# A fitted model's guesses for materials that may not exist

Calculations on Cd2MgS2Se [Cc] with ML-evGW0 yield a predicted band gap Eg of 3.2 eV.
Calculations on Ce3K3PaS8 [R-3m] with ML-evGW0 yield a predicted band gap Eg of 2.0 eV.
With ML-HSE06, we obtain for BGaNa2O4 [P2_1/c] a predicted band gap Eg of 5.4 eV.
Calculations on Ge4Se12Ti3Zr [I4mm] with ML-HSE06 yield a predicted band gap Eg of 0.5 eV.
With ML-HSE06, we obtain for Ta7Te7Se3 [P3m1] a predicted band gap Eg of 0.0 eV.
With ML-HSE06, we obtain for C12H12Te2O3S [P3] a predicted band gap Eg of 3.0 eV.
Calculations on AlF5Ni [Immm] with ML-GW (G0W0 from r2SCAN) yield a predicted band gap Eg of 7.6 eV.
With ML-DD-RSH-CAM with spin-orbit coupling, we obtain for O9Ta2Th2 [C222_1] a predicted band gap Eg of 6.0 eV.